Estimated by a model fitted to DFT

Crystal, Symmetry, System, Method, Remark, Result
monoclinic HfO2, -, Na_Hf-Si_Hf pair, estimated HSE06, shallow levels aren't counted, transition level above valence band (-3/-4) 5.53 eV
4H-SiC, -, substitutional Al on the Si sublattice next to interstitial N, ML-HSE06, shallow levels aren't counted, thermodynamic charge transition level (-1/-2) from the valence band 2.65 eV
SiGe, F-43m, "Al migration by the interstitial mechanism, ordered zinc-blende, charge -1", estimated HSE06, -, activation energy for migration 1.17 eV
TiO2, -, "mobile interstitial Ta carrying total charge +5, anatase", surrogate HSE06, -, migration enthalpy 2.39 eV
rutile GeO2, P42/mnm, substitutional Zn on the Ge site as a nearest neighbour of a single Si atom replacing Ge, ML-estimated HSE06, -, binding energy (positive if they attract) (Si_Ge(0) + Zn_Ge(-2) → Si_Ge–Zn_Ge(-2)) 0.15 eV
tetragonal SrTiO3, -, interstitial Ta atom carrying total charge +3, ML-predicted HSE06, -, activation energy for migration 2.25 eV
Si, -, "Pd_Si bound to a nearest-neighbour Si vacancy, q = 0, diamond-cubic", ML-predicted HSE06, -, energy barrier for diffusion (excluding formation) 1.17 eV
wurtzite AlN, -, nearest-neighbour pair of P substituting for N and O substituting for N, ML-HSE06, -, binding energy (attraction positive) for O_N(+1) + P_N(+1) → O_N–P_N(+2) -0.37 eV
wurtzite GaN, -, nearest-neighbour pair of one As atom in place of a host N atom and Hf at a site normally held by Ga, surrogate HSE06, shallow levels aren't counted, transition level above valence band (+2/+1) 0.04 eV
Si2N2O, Cmc21, "interstitial Ba atom with charge +2, orthorhombic", ML-estimated r2SCAN, -, migration energy 1.32 eV
zinc-blende ZnS, -, 1NN complex of Na on the Zn sublattice with a single Na atom replacing Zn, estimated HSE06, -, binding energy for Na_Zn(-1) + Na_Zn(-1) → Na_Zn–Na_Zn(-2) -0.48 eV
zinc-blende GaAs, F-43m, nearest-neighbor pair of Te replacing an As atom and a La atom occupying a Ga site, surrogate HSE06, -, charge-conserving binding energy for La_Ga(0) + Te_As(+1) → La_Ga–Te_As(+1) 0.05 eV
ZnSe, F-43m, "Ge(i) carrying total charge -2, zinc-blende", estimated HSE06, -, diffusion barrier 0.96 eV
zinc-blende InP, -, chlorine at a phosphorus site paired with lanthanum in place of one indium atom, ML-estimated HSE06, -, defect-pair binding energy for Cl_P(0) + La_In(0) → Cl_P–La_In(0) 0.39 eV
alpha-Al2O3, -, Si_Al-Ta_Al complex, ML-estimated HSE06, shallow levels aren't counted, (+2/+1) level measured from the valence band maximum 5.28 eV
α-SnO, P4/nmm, nearest-neighbour pair of Fe at an interstitial site and the Na-on-Sn substitution, surrogate HSE06, -, fixed-charge binding energy for Na_Sn(-1) + Fe_i(+2) → Na_Sn–Fe_i(+1) 0.9 eV
rutile SnO2, -, complex of Sb substituting for Sn and a N atom at an interstitial site, ML-predicted HSE06, -, binding energy (positive if they attract) (Sb_Sn(+1) + N_i(0) → Sb_Sn–N_i(+1)) 0.07 eV
C, Fd-3m, C vacancy paired with one Ge atom in place of a host C atom at nearest-neighbour distance, surrogate HSE06, -, energy gain upon Ge_C(0) + v_C(-2) → Ge_C–v_C(-2) 8.46 eV
rock-salt MgO, -, C_O-Cu_Mg pair, ML-estimated HSE06, shallow levels aren't counted, position of the +1/0 level above the VBM 2.79 eV
2H-WS2, P63/mmc, Re atom occupying a W site paired with a vacant S site, surrogate HSE06, -, binding energy (positive if they attract) (Re_W(0) + v_S(0) → Re_W–v_S(0)) 0.86 eV
alpha-quartz SiO2, P3221, scandium atom occupying a silicon site beside substitutional carbon on the silicon sublattice, ML-HSE06, -, stabilization energy of the pair in C_Si(0) + Sc_Si(-1) → C_Si–Sc_Si(-1) 0.73 eV
"zircon, ZrSiO4", -, In_Si-W_Si pair, ML-estimated HSE06, shallow levels aren't counted, thermodynamic -2/-3 level above the valence band 6.26 eV
rhombohedral lithium tantalate, R3c, "diffusion of interstitial vanadium, doubly positive", ML-predicted r2SCAN, -, migration barrier 1.9 eV
fluorite CaF2, -, diffusing S interstitials in the 0 charge state, ML-estimated HSE06, -, migration barrier 0.74 eV